Calculated results with some random noise added

Si on Ge's site next to Si on Ge's site in α-quartz GeO2 (P3121) was studied in approximate DFT-HSE06, where its complex binding energy for neutral pair from neutral constituents (> 0 is attractive) equals 0.25 eV. Si on Ga's site next to Si on Ga's site in β-Ga2O3 (C2/m) was studied in approximate DFT-HSE06, where its complex binding energy for Fermi level in the middle of the gap (> 0 is attractive) equals -0.24 eV. A complex of a N dopant on an O site and a N dopant on an O site (N_{O}–N_{O}) in cuprite Cu₂O was studied in approximate DFT-HSE06, where its complex binding energy for N_{O}× + N_{O}× → (N_{O}-N_{O})× (> 0 is attractive) equals -0.37 eV. A complex of a C dopant on a Si site and the O interstitial (C_{Si}–Oᵢ) in beta-Si₃N₄ (P6₃/m) was studied in approximate DFT-HSE06 (remark: some electrons of C_Si–O_i(-6) may be the host's own; C_Si–O_i(-6) may not be converged; C_Si–O_i can rearrange into a lower defect; C_Si(-4) can rearrange into a lower defect; some electrons of C_Si(-4) may be the host's own; C_Si(-4) may not be converged; the host may rearrange around O_i(-2)), where its complex binding energy for C_{Si}′′′′ + Oᵢ′′ → (C_{Si}-Oᵢ)′′′′′′ (> 0 is attractive) equals -1.39 eV. Within approximate DFT-HSE06, a complex of Ga on the As site and an In dopant on a Ga site (Ga_{As}–In_{Ga}) in zinc-blende GaAs (F4̄3m) is found to have a complex binding energy for Fermi level in the middle of the gap (> 0 is attractive) of 0.2 eV. Within approximate DFT-HSE06, O on Se's site next to a vacancy of Se in 2H-WSe2 (P63/mmc) is found to have a complex binding energy for neutral pair from neutral constituents (> 0 is attractive) of 0.02 eV. Within approximate DFT-HSE06, a complex of a C dopant on an O site and a Hf dopant on a Si site (C_{O}–Hf_{Si}) in quartz (SiO₂) (P3₂21) (remark: C_O–Hf_Si(-1) has rearranged away from the named sites) is found to have a complex binding energy for C_{O}′ + Hf_{Si}× → (C_{O}-Hf_{Si})′ (> 0 is attractive) of 0.51 eV. Al on Hf's site next to Ti on Hf's site in HfZrO4 (Pc) (an ordered alloy) was studied in approximate DFT-HSE06 (remark: Al_Hf–Ti_Hf can rearrange into a lower defect), where its complex binding energy for Al_{Hf}× + Ti_{Hf}× → (Al_{Hf}-Ti_{Hf})× (> 0 is attractive) equals 0.57 eV. A complex of a Be dopant on a Si site and a N dopant on a C site (Be_{Si}–N_{C}) in 4H-SiC was studied in approximate DFT-HSE06, where its complex binding energy for Fermi level at the conduction band minimum (> 0 is attractive) equals 1.83 eV. Within approximate DFT-HSE06, Hf on Zr's site next to Sc on Zr's site in monoclinic ZrO2 (P21/c) is found to have a complex binding energy for Hf_{Zr}× + Sc_{Zr}′ → (Hf_{Zr}-Sc_{Zr})′ (> 0 is attractive) of 0.44 eV. A complex of substitutional P and the O interstitial (P_{Ge}–Oᵢ) in Ge-I was studied in approximate DFT-HSE06, where its complex binding energy for P_{Ge}• + Oᵢ× → (P_{Ge}-Oᵢ)• (> 0 is attractive) equals 0.82 eV. Within approximate DFT-HSE06, a complex of the Hf vacancy and the H interstitial (V_{Hf}–Hᵢ) in HfO₂ (Pca2₁) (remark: the host may rearrange around v_Hf–H_i(0); v_Hf(0) can rearrange into a lower defect; the host may rearrange around v_Hf(0); v_Hf can rearrange into a lower defect) is found to have a complex binding energy for neutral pair from neutral constituents (> 0 is attractive) of 5.46 eV. A complex of a F dopant on an O site and the H interstitial (F_{O}–Hᵢ) in cassiterite (SnO₂) was studied in approximate DFT-HSE06, where its complex binding energy for F_{O}• + Hᵢ• → (F_{O}-Hᵢ)•• (> 0 is attractive) equals -0.34 eV. A complex of substitutional Al and substitutional S (Al_{Si}–S_{Si}) in c-Si was studied in approximate DFT-HSE06, where its complex binding energy for Al_{Si}′ + S_{Si}• → (Al_{Si}-S_{Si})× (> 0 is attractive) equals 0.64 eV. Within approximate DFT-HSE06, a complex of a C dopant on a Ga site and the F interstitial (C_{Ga}–Fᵢ) in wurtzite GaN (P6₃mc) (remark: C_Ga–F_i can rearrange into a lower defect; F_i can rearrange into a lower defect) is found to have a complex binding energy for C_{Ga}• + Fᵢ× → (C_{Ga}-Fᵢ)• (> 0 is attractive) of 1.55 eV. Within approximate DFT-HSE06, a complex of an As dopant on a Si site and the Si vacancy (As_{Si}–V_{Si}) in zinc-blende SiGe (F4̄3m) (ordered alloy) (remark: As_Si–v_Si(-2) can rearrange into a lower defect) is found to have a complex binding energy for As_{Si}• + V_{Si}′′′ → (As_{Si}-V_{Si})′′ (> 0 is attractive) of 1.17 eV. Within approximate DFT-HSE06, a complex of a S dopant on an As site and the As vacancy (S_{As}–V_{As}) in CuAu-I ordered InGaAs₂ (ordered alloy) is found to have a complex binding energy for Fermi level at the valence band maximum (> 0 is attractive) of 0.07 eV. A complex of a Ge dopant on an Al site and an Y dopant on an Al site (Ge_{Al}–Y_{Al}) in α-Al₂O₃ (R3̄c) was studied in approximate DFT-HSE06, where its complex binding energy for Ge_{Al}• + Y_{Al}× → (Ge_{Al}-Y_{Al})• (> 0 is attractive) equals 0.12 eV. Within approximate DFT-HSE06, a complex of a Ge dopant on an Y site and a N dopant on an O site (Ge_{Y}–N_{O}) in cubic Y₂O₃ (remark: Ge_Y–N_O(+5) may not be converged) is found to have a complex binding energy for Fermi level at the host's own trapped hole's level (> 0 is attractive) of 0.41 eV. Within approximate DFT-HSE06, a complex of an Al dopant on an In site and a Mg dopant on an In site (Al_{In}–Mg_{In}) in bixbyite In₂O₃ (Ia3̄) (remark: the host may rearrange around Al_In–Mg_In(+2); the host may rearrange around Mg_In(+1)) is found to have a complex binding energy for Al_{In}• + Mg_{In}• → (Al_{In}-Mg_{In})•• (> 0 is attractive) of -0.26 eV. A complex of a Zr dopant on an Al site and a N interstitial (Zr_{Al}–Nᵢ) in w-AlN was studied in approximate DFT-HSE06, where its complex binding energy for Fermi level at the valence band maximum (> 0 is attractive) equals -0.87 eV. A complex of Zn on the Ga site and the O vacancy (Zn_{Ga}–V_{O}) in InGaZnO₄ (P2/m) (ordered alloy) was studied in approximate DFT-HSE06, where its complex binding energy for Zn_{Ga}′ + V_{O}•• → (Zn_{Ga}-V_{O})• (> 0 is attractive) equals 0.85 eV. A complex of an O dopant on an As site and the H interstitial (O_{As}–Hᵢ) in zinc-blende AlAs was studied in approximate DFT-HSE06, where its complex binding energy for neutral pair from neutral constituents (> 0 is attractive) equals 2.65 eV. A complex of a Sc dopant on a Ti site and the Sr vacancy (Sc_{Ti}–V_{Sr}) in tetragonal SrTiO₃ (I4/mcm) was studied in approximate DFT-HSE06 (remark: sensitive to the host's soft mode; the perfect host can distort, which the reference lacks; the host may rearrange around Sc_Ti–v_Sr(0); the host may rearrange around v_Sr(0)), where its complex binding energy for neutral pair from neutral constituents (> 0 is attractive) equals 0.78 eV.